Estimated by a model fitted to DFT

| Formula | Theory | Remark | Ideal work of separation [J/m^2] |
|---|---|---|---|
| RbSmS$_{2}$ (11$\bar{2}$0) [R$\bar{3}$m] with a PtS (112) [P4$_{2}$/mmc] overlayer | surrogate r²SCAN+rVV10 | - | 1.05 |
| W$_{2}$C (010) [Pbcn] with a PdCu$_{3}$ (111) [Pm$\bar{3}$m] overlayer | surrogate r²SCAN+rVV10 | - | 4.09 |
| SiO$_{2}$ (001) [P4$_{1}$2$_{1}$2] with an Ag$_{2}$BaGeS$_{4}$ (001) [I$\bar{4}$2m] overlayer | surrogate r²SCAN+rVV10 | - | 1.6 |
| Zn (0001) deposited on LaPO$_{4}$ (001) | surrogate r²SCAN+rVV10 | this method failed a lab check: a work of adhesion's change between two substrates | 0.45 |
| LiF (100) [Fm$\bar{3}$m] with a BaMoO$_{3}$ (110) [Pm$\bar{3}$m] overlayer | surrogate r²SCAN+rVV10 | this method failed a lab check: work of separation | 0.45 |
| PtGe (001) [Pnma] with a RhTe (10$\bar{1}$0) [P6$_{3}$/mmc] overlayer | surrogate r²SCAN+rVV10 | - | 1.14 |
| Cu$_{2}$CdSnS$_{4}$ (001) [I$\bar{4}$2m] with an Yb (111) [Fm$\bar{3}$m] overlayer | surrogate r²SCAN+rVV10 | this method failed a lab check: work of separation | 2.11 |
| KMgH$_{3}$ (110) [Pm$\bar{3}$m] with a SrNbO$_{3}$ (010) [Pnma] overlayer | surrogate r²SCAN+rVV10 | this method failed a lab check: work of separation | 1.25 |
| PtCoO$_{2}$ (01$\bar{1}$2) [R$\bar{3}$m] with a CrO$_{2}$ (101) [P4$_{2}$/mnm] overlayer | surrogate r²SCAN+rVV10 | - | 1.84 |
| Pm-3m VTc(100) on R-3m RbErS2(10-14) | surrogate r²SCAN+rVV10 | this method failed a lab check: work of separation | 1.54 |
| LiF (100) [Fm$\bar{3}$m] with a Nb (110) [Im$\bar{3}$m] overlayer | surrogate r²SCAN+rVV10 | this method failed a lab check: work of separation | 0.48 |
| Rb$_{2}$SnCl$_{6}$ (110) [Fm$\bar{3}$m] with a Cu$_{6}$Sn$_{5}$ (100) [C2/c] overlayer | surrogate r²SCAN+rVV10 | this method failed a lab check: work of separation | 0.43 |
| Cu$_{2}$CdSiTe$_{4}$ (001) [I$\bar{4}$2m] with an Ag$_{2}$F (01$\bar{1}$1) [P$\bar{3}$m1] overlayer | surrogate r²SCAN+rVV10 | this method failed a lab check: work of separation | 0.79 |
| MgO (100) [Fm$\bar{3}$m] with a CsCl (100) [Pm$\bar{3}$m] overlayer | surrogate r²SCAN+rVV10 | - | 0.33 |
| ZrRh$_{3}$ (110) [Pm$\bar{3}$m] with a W (110) [Im$\bar{3}$m] overlayer | surrogate r²SCAN+rVV10 | - | 5.36 |
| P63mc PbI2(0001) on R-3m AgInO2(01-12) | surrogate r²SCAN+rVV10 | - | 0.33 |
| KPrS$_{2}$ (0001) [R$\bar{3}$m] with a Cu (111) [Fm$\bar{3}$m] overlayer | surrogate r²SCAN+rVV10 | this method failed a lab check: work of separation | 0.41 |
| ScNiSb (110) [F$\bar{4}$3m] with an YbHg (110) [Pm$\bar{3}$m] overlayer | surrogate r²SCAN+rVV10 | this method failed a lab check: work of separation | 1.96 |
| SrSiO$_{3}$ (11$\bar{1}$) [C2/c] with a BaPdS$_{2}$ (010) [Cmcm] overlayer | surrogate r²SCAN+rVV10 | - | 0.69 |
| Os (0001) [P6$_{3}$/mmc] with a W$_{5}$Si$_{3}$ (101) [I4/mcm] overlayer | surrogate r²SCAN+rVV10 | - | 5.52 |
| Bi$_{2}$Al$_{4}$O$_{9}$ (010) [Pbam] with a Bi (01$\bar{1}$2) [R$\bar{3}$m] overlayer | surrogate r²SCAN+rVV10 | this method failed a lab check: work of separation | 0.25 |
| NbPd$_{3}$ (112) [I4/mmm] with a Pd (110) [Fm$\bar{3}$m] overlayer | surrogate r²SCAN+rVV10 | - | 3.94 |
| ZnIn$_{2}$Te$_{4}$ (100) [I$\bar{4}$] with an InP (110) [F$\bar{4}$3m] overlayer | surrogate r²SCAN+rVV10 | - | 0.55 |
| Ta (110) deposited on NbO (110) | surrogate r²SCAN+rVV10 | this method has passed no lab check, and failed one on pairs that react | 3.89 |